Rough figures, taken from calculations and perturbed at random

Within approximate HSE06, manganese replacing gallium neighboring carbon replacing nitrogen in GaN is found to have a pair binding energy for (C_{N}–Mn_{Ga})[+] from C_{N}[0] + Mn_{Ga}[+] (positive means attraction) of 1.65 eV.
An interstitial carbon atom neighboring a carbon substitutional in Si was studied in approximate HSE06, where its pair binding energy for p-type limit, E_F = E_v (positive means attraction) equals 1.28 eV.